Surrogate-model predictions

{"compound": "rhombohedral PdCoO2 (01-12)/TaN (10-11) [P-62m] junction", "method": "ML-estimated r2SCAN+rVV10", "work of separation per unit area [J/m2]": 2.67}
{"compound": "Cmcm NiB(111) on Cmcm ScSi(001)", "method": "ML-estimated r2SCAN+rVV10", "work of separation per unit area [J/m2]": 2.59}
{"compound": "Sc (0001) on a rock salt-structured HfC (110) substrate", "method": "ML-estimated r2SCAN+rVV10", "remark": "this method has passed no lab check, and failed one on pairs that react", "interface separation energy [J/m2]": 4.59}
{"compound": "Fm-3m K2PdCl6(111) on Cmce P(010)", "method": "ML-estimated r2SCAN+rVV10", "work of separation per unit area [J/m2]": 0.28}
{"compound": "pyrite-type PdAs2 (100)/tetragonal GeO2 (100) junction", "method": "ML-estimated r2SCAN+rVV10", "remark": "this method failed a lab check: work of separation", "work of separation per unit area [J/m2]": 0.37}
{"compound": "zircon-type CaCrO4 (100)/orthorhombic KAuO2 (001) junction", "method": "ML-estimated r2SCAN+rVV10", "work of separation per unit area [J/m2]": 0.44}
{"compound": "Ga(010) on YF3(111) (β-YF3 structure)", "method": "ML-estimated r2SCAN+rVV10", "remark": "this method failed a lab check: a work of adhesion's change between two substrates", "interface separation energy [J/m2]": 0.44}
{"compound": "tetragonal Sn (100)/cubic BaNbO3 (110) junction", "method": "ML-estimated r2SCAN+rVV10", "work of separation per unit area [J/m2]": 0.94}
{"compound": "cubic Mg2Sn (110)/TiSi2-type RuAl2 (111) junction", "method": "ML-estimated r2SCAN+rVV10", "work of separation per unit area [J/m2]": 1.66}
{"compound": "RuAl (110) on a CuAl2-structured Ta2B (101) substrate", "method": "ML-estimated r2SCAN+rVV10", "remark": "this method has passed no lab check, and failed one on pairs that react", "interface separation energy [J/m2]": 4.43}
{"compound": "bcc Nb (110)/CrB-type TaB (001) junction", "method": "ML-estimated r2SCAN+rVV10", "work of separation per unit area [J/m2]": 4.65}
{"compound": "trigonal Ag2F (10-10)/orthorhombic YF3 (010) junction", "method": "ML-estimated r2SCAN+rVV10", "remark": "this method failed a lab check: work of separation", "work of separation per unit area [J/m2]": 0.61}
{"compound": "body-centered tetragonal In (110)/rhombohedral Bi (01-12) junction", "method": "ML-estimated r2SCAN+rVV10", "work of separation per unit area [J/m2]": 0.81}
{"compound": "Fd-3m Y2Ti2O7(100) on Fd-3m ZnAl2S4(100)", "method": "ML-estimated r2SCAN+rVV10", "work of separation per unit area [J/m2]": 1.49}
{"compound": "cubic Ir (100)/hexagonal NbN (10-10) junction", "method": "ML-estimated r2SCAN+rVV10", "work of separation per unit area [J/m2]": 3.4}
{"compound": "hexagonal Zn (0001)/hexagonal Mg (10-10) junction", "method": "ML-estimated r2SCAN+rVV10", "work of separation per unit area [J/m2]": 1.32}
{"compound": "monoclinic Pd7Se2 (001)/cubic AuZn (110) junction", "method": "ML-estimated r2SCAN+rVV10", "work of separation per unit area [J/m2]": 2.23}
{"compound": "Pb (111) on a cubic perovskite-structured SrMoO3 (110) substrate", "method": "ML-estimated r2SCAN+rVV10", "remark": "this method has passed no lab check, and failed one on pairs that react", "interface separation energy [J/m2]": 0.76}
{"compound": "orthorhombic MoP2 (021)/MAX-phase Ti2GaN (10-10) junction", "method": "ML-estimated r2SCAN+rVV10", "work of separation per unit area [J/m2]": 1.71}
{"compound": "Ag (001) on a B-terminated aluminium diboride-structured MgB2 (0001) substrate", "method": "ML-estimated r2SCAN+rVV10", "remark": "this method has passed no lab check, and failed one on pairs that react", "interface separation energy [J/m2]": 2.73}
{"compound": "Pt(001) on PtSi(111) (MnP structure)", "method": "ML-estimated r2SCAN+rVV10", "remark": "this method has passed no lab check, and failed one on pairs that react", "interface separation energy [J/m2]": 3.89}
{"compound": "cubic AuZn (110)/orthorhombic Sc2S3 (001) junction", "method": "ML-estimated r2SCAN+rVV10", "remark": "this method failed a lab check: work of separation", "work of separation per unit area [J/m2]": 0.95}
{"compound": "P63/mmc K3Bi(0001) on R-3m Ba3Nb2O8(0001)", "method": "ML-estimated r2SCAN+rVV10", "work of separation per unit area [J/m2]": 0.92}
{"compound": "Fm-3m HoN(100) on P63/mmc WSe2(0001)", "method": "ML-estimated r2SCAN+rVV10", "work of separation per unit area [J/m2]": 0.46}
{"compound": "Pm-3m HoRh(100) on I4/m Ti4O5(001)", "method": "ML-estimated r2SCAN+rVV10", "work of separation per unit area [J/m2]": 2.96}
{"compound": "CaCu5-type ThIr5 (10-10)/orthorhombic ZrSi (010) junction", "method": "ML-estimated r2SCAN+rVV10", "work of separation per unit area [J/m2]": 4.21}
{"compound": "monoclinic XeF3 (10-1)/rhombohedral BiI3 (01-12) junction", "method": "ML-estimated r2SCAN+rVV10", "work of separation per unit area [J/m2]": 0.25}
{"compound": "tetragonal SrNb4O6 (001)/tetragonal Sr4P2O (001) junction", "method": "ML-estimated r2SCAN+rVV10", "remark": "this method failed a lab check: work of separation", "work of separation per unit area [J/m2]": 1.56}
{"compound": "Fd-3m ZrW2(111) on Fm-3m Li2Te(111)", "method": "ML-estimated r2SCAN+rVV10", "remark": "this method failed a lab check: work of separation", "work of separation per unit area [J/m2]": 1.39}
{"compound": "Fm-3m K2PtCl6(100) on Fm-3m SrSe(100)", "method": "ML-estimated r2SCAN+rVV10", "work of separation per unit area [J/m2]": 0.25}
{"compound": "P6/mmm BaAg5(11-21) on Cmcm Fe3Al2Si4(010)", "method": "ML-estimated r2SCAN+rVV10", "work of separation per unit area [J/m2]": 2.06}
{"compound": "trigonal Sb2Te (0001)/tetragonal Dy2O2Te (102) junction", "method": "ML-estimated r2SCAN+rVV10", "remark": "this method failed a lab check: work of separation", "work of separation per unit area [J/m2]": 0.31}